Surrogate-model predictions

{"formula": "Ag(100) on top of CsBr(100)", "xc": "estimated r2SCAN+rVV10", "remark": "this method failed a lab check: work of separation", "work of separation [J/m²]": 0.38}
{"formula": "Mo₂N(100) on top of Li₃As(0001)", "xc": "estimated r2SCAN+rVV10", "remark": "this method failed a lab check: work of separation", "work of separation [J/m²]": 1.35}
{"formula": "Ta₂O₅(110) on top of GaSe(0001) [P6₃/mmc]", "xc": "estimated r2SCAN+rVV10", "work of separation [J/m²]": 0.34}
{"formula": "Pm-3m HoTl(111) on Im-3m W(111)", "xc": "estimated r2SCAN+rVV10", "work of separation [J/m²]": 3.46}